# Surrogate-model predictions for materials that may not exist (not first-principles results)

| crystal | space group | system | method | remark | result |
|---|---|---|---|---|---|
| monoclinic potassium molybdenum tungsten oxide (K$_{2}$MoWO$_{7}$) | P2$_{1}$/c, monoclinic | - | ML-r2SCAN meta-GGA | - | rigidity modulus 16 GPa |
| 1L-BiOI contacted by 1T-TaSe$_{2}$ | - | - | ML-r2SCAN+rVV10 | - | unrelaxed work of separation W$_{sep}$ 0.2 J/m^2 |
| amorphous Ge29P48Te23 | - | - | ML-r2SCAN with HSE06's shift | a learned potential made the glass; this method failed a lab check | estimated E$_{Tauc}$ 0.5 eV |
| largely disordered LuNi/Al$_{2}$O$_{3}$ interface | - | - | ML-r2SCAN meta-GGA | a learned potential made the glass | unrelaxed work of separation 4.2 J/m^2 |
| ZrNb2Fe9 | R-3m | (10-17) surface | ML-r2SCAN meta-GGA | - | specific surface energy 2.5 J/m^2 |
| orthorhombic Cd$_{2}$BeTe$_{2}$S | Cmc2$_{1}$, orthorhombic | S antisite on the Te site (S$_\text{Te}$), under the most favorable growth conditions for the defect | ML-r2SCAN+rVV10 with HSE06 band edges | further charges may be stable | midgap formation energy 0.3 eV |
| hexagonal Sr-La compound Sr$_{2}$La | P6$_{3}$/mmc, hexagonal | - | ML-r2SCAN meta-GGA | - | intrinsic resistivity at 300 K 111 μΩ-cm |
| trigonal Ce$_{2}$Co$_{4}$SiGe$_{3}$(10$\bar{1}$1) | P3, trigonal | - | ML-RPBE | - | E$_{ads}$(Cl) from RPBE -1.8 eV |
| monoclinic molybdenum vanadium telluride (MoV$_{2}$Te$_{4}$) | C2/m, monoclinic | - | ML-r2SCAN meta-GGA | - | rigidity modulus 39 GPa |
| Mg$_{2}$La/InGaP$_{2}$(110) | - | - | ML-r2SCAN meta-GGA | - | areal energy density of the interface -1.5 J/m^2 |
| tetragonal scandium aluminum gallium iodide (Sc$_{12}$AlGa$_{6}$I) | P4/mmm, tetragonal | - | ML-r2SCAN meta-GGA | - | plasma energy 1.5 eV |
| orthorhombic Sb$_{2}$O$_{2}$(SeO$_{3}$) | Aem2, orthorhombic | diffusion of interstitial Sb, ion charge: 1, path: the easiest | ML-HSE06 on a learned potential's paths | - | barrier height for migration 0.6 eV |
| Ta7Se2S | Cm | - | ML-r2SCAN meta-GGA | - | E$_{form}$ -0.5 eV/atom |
| I$\bar{4}$2d AgGaSe$_{2}$(101)/Fm$\bar{3}$m CaS(100) interface | - | - | ML-r2SCAN+rVV10 with HSE06 band edges | - | E$_{v}$(film) - E$_{v}$(substrate) 0.7 eV |
| amorphous Si59Hf32Zn9 oxide | - | - | ML-r2SCAN+rVV10 | a learned potential made the glass | volumetric mass density 4.6 g/cc |
| trigonal GaAsSe | P3m1, trigonal | H at an interstitial site (H$_\text{i}$) | an ML model of the study of a defect (r2SCAN+rVV10, against HSE06's band edges) | further charges may be stable | mid-gap defect formation energy in the most favourable chemical-potential limit 1.3 eV |